Machine-learning estimates for real and hypothetical materials (not first-principles results).

We ran ML-HSE06+SOC on the HgxMg1−xS (x = 0.125)/AlxGa1−xAs (x = 0.1875) heterojunction, strained to GaAs (001) (remark: this method failed a lab check) and found that its ΔEc (Al0.1875Ga0.8125As relative to Hg0.125Mg0.875S) is 0.14 eV. When BaTe2O5 in P21/c is calculated with ML-r2SCAN, the direction-averaged phonon thermal conductivity of the isotopically pure crystal at 300 K from the Boltzmann transport equation with r2SCAN is 0.99 W/(m·K). We ran ML-r2SCAN on a dilute La impurity in fcc palladium and found that its heat of solution with respect to the pure elemental solute is -2.61 eV. We ran ML-r²SCAN+U+rVV10 on ScOF3 in P-1 and found that its K0 is 34.9 GPa. When the WCrAl2 (1 0 1) surface in P4mm is calculated with ML-r2SCAN, the work function φ is 4.33 eV. When AgTlTcCl6 in P-31c is calculated with ML-r²SCAN+rVV10, the electron effective mass m* is 8.0 m₀. We ran ML-r²SCAN+rVV10 on melt-quenched amorphous C38H13O4Y45 (mass density 2.405 g cm⁻³) (remark: a learned potential made the glass) and found that its formation energy per atom (E_form) is -0.49 eV/atom. When melt-quenched amorphous Sr0.64Si0.25Y0.11O1.305 is calculated with ML-r2SCAN (remark: a learned potential made the glass), the predicted bandgap with tail states is 3.67 eV. When H25C17N13 in C2/c is calculated with ML-r²SCAN+rVV10, the electron effective mass m* is 7.0 m₀. When Ti16AuGe31 in C2 is calculated with ML-r2SCAN, the predicted bandgap energy is 0.00 eV. We ran ML-r²SCAN+rVV10 with HSE06 band edges on P-1 HfZrO4(001) [baddeleyite (001)] on Fm-3m SrO(100), fit 2 and found that its ΔEv (HfZrO4 relative to SrO) is -0.67 eV. When P63/mmc C(0001) on Fm-3m Li2O(111) is calculated with ML-r²SCAN+rVV10 with HSE06 band edges (remark: this method failed a lab check), the Schottky barrier to the conduction band is 5.40 eV. We ran ML-r2SCAN on La3Si2Pd9Au10 in Immm and found that its shear modulus G is 34.5 GPa. When a MgS(100)/BeS(110) junction is calculated with ML-r²SCAN+rVV10 with HSE06 band edges, the ΔEv (MgS relative to BeS) is 0.26 eV. We ran ML-r²SCAN+rVV10 with HSE06 band edges on Ti(0001) deposited on SiC(110) (F-43m) (remark: this method failed a lab check) and found that its Schottky barrier to the conduction band is 0.44 eV. We ran ML-r²SCAN+rVV10 on the Sr2Cu2Al (01-18) surface in R-3m and found that its surface energy is 0.74 J/m2. We ran ML-r²SCAN+rVV10 with HSE06 band edges on Sb(0001)/1L MoSSe (S side down) (remark: this method failed a lab check) and found that its Schottky barrier to the conduction band is 0.13 eV. We ran an ML model of a dielectric-dependent hybrid+SOC on the PbZrxTi1−xO3 (x = 0.25)/KNbO3 heterojunction, strained to SrHfO3 (001) (remark: this method failed a lab check) and found that its ΔEc (KNbO3 relative to PbZr0.25Ti0.75O3) is -0.35 eV. When IrLa on top of a-HfSiO4, with 7 interfacial O atoms per nm² is calculated with ML-r2SCAN (remark: a learned potential made the glass; this method failed a lab check), the effective gate work function φm,eff is 3.87 eV. When In8Te9Se3 in P4/mmm is calculated with ML-r2SCAN, the hole effective mass mp* is 0.77 m₀. We ran ML-r2SCAN on the Ca4N2S (1 0 1) surface in I41/amd and found that its VBM depth below vacuum is 2.63 eV. We ran ML-r²SCAN+rVV10 on a neutral S vacancy in Sr32Sn7TeAs2S14 in Cc (S-rich) and found that its defect formation energy is 5.21 eV. We ran ML-r²SCAN+rVV10 on a neutral Br vacancy in Rb2InBr5 in I4mm (Br-rich) and found that its defect formation energy is 1.99 eV. When melt-quenched amorphous Si0.67Ta0.21Lu0.12OxNy (N/(N+O) = 0.34) is calculated with ML-r²SCAN+rVV10 (remark: a learned potential made the glass), the formation energy per atom (E_form) is -2.35 eV/atom.